Output of a DFT surrogate for real and hypothetical materials (not first-principles results).

ML-DFT-r2SCAN run on GdSbO3 (P21/c) finished: high-frequency dielectric constant ε∞ (r2SCAN) = 4.43